Rough figures, taken from calculations and perturbed at random.

For reference, the approximate DFT-HSE06 binding energy (positive if they attract) (between neutral defects) for an As_Ge-Bi_Ge pair in germanium-I is about 0.34 eV.
Note that the approximate DFT-HSE06 binding energy (positive if they attract) (between neutral defects) for a Cl_Te-V_Cd pair in cubic cadmium telluride is 1.59 eV.
When a Ca_Hf-Li_i pair in baddeleyite-type hafnium oxide (remark: the host may rearrange around Ca_Hf(0)) is treated with approximate DFT-HSE06, the binding energy (positive if they attract) (between neutral defects) is about 4.20 eV.
If you need the binding energy (positive if they attract) (between neutral defects) for a F_O-Ge_Y pair in C-type yttrium oxide, approximate DFT-HSE06 gives about 2.7 eV.
In approximate DFT-HSE06, the binding energy (positive if they attract) (between neutral defects) associated with a N_O-Y_Ti pair in anatase titanium dioxide is 1.8 eV.
What does approximate DFT-HSE06 give for the binding energy (positive if they attract) (between neutral defects) of N on O's site next to a vacancy of O in bixbyite In2O3 (Ia-3)? 1.69 eV.
The approximate DFT-HSE06 binding energy (positive if they attract) (between neutral defects) for N on O's site next to a vacancy of Al in rhombohedral LaAlO3 (R-3c) is about 4.19 eV.
Modelling an Al_Hf-Ti_Hf pair in hafnium oxide (HfO2) (Pca21, No. 29) with approximate DFT-HSE06, one finds that the binding energy (positive if they attract) (between neutral defects) is about 0.28 eV.
Evaluating the binding energy (positive if they attract) (between neutral defects) for an Al_Si-S_Si pair in diamond cubic silicon with approximate DFT-HSE06 gives 2.41 eV.
The short answer is that the approximate DFT-HSE06 binding energy (positive if they attract) (between neutral defects) for a vacancy of O next to a vacancy of Y in cubic Y2O3 (Ia-3) is about 5.9 eV.
We consider B on Si's site next to Ge on Si's site in α-quartz SiO2 (P3221), for which the approximate DFT-HSE06 binding energy (positive if they attract) (between neutral defects) is 0.00 eV.
Estimated binding energy (positive if they attract) (between neutral defects) for a F_O-Hf_In pair in IGZO (InGaZnO4) (P2/m, No. 10, ordered alloy) (approximate DFT-HSE06): about -0.3 eV.
Question: For a C_N-Sc_Ga pair in wurtzite gallium nitride (P63mc, No. 186), what is the binding energy (positive if they attract) (between neutral defects) in approximate DFT-HSE06? Answer: about 0.11 eV.
The short answer is that the approximate DFT-HSE06 binding energy (positive if they attract) (between neutral defects) for a Si_C-V_C pair in 4H-silicon carbide (remark: Si_C–v_C can rearrange into a lower defect) is about 1.33 eV.
In the case of a C_P-P_In pair in ZB indium phosphide, the binding energy (positive if they attract) (between neutral defects) from approximate DFT-HSE06 is 1.3 eV.
In the approximate DFT-HSE06 description of a P_Si-V_Si pair in quartz (silica) (P3221, No. 154), the binding energy (positive if they attract) (between neutral defects) is 4.58 eV.
Entry for a Sb_Si-Cl_i pair in c-silicon: approximate DFT-HSE06 binding energy (positive if they attract) (between neutral defects) = 0.55 eV.
According to approximate DFT-HSE06, the binding energy (positive if they attract) (between neutral defects) for a vacancy of Si next to interstitial O in diamond cubic Si (Fd-3m) equals about 1.72 eV.
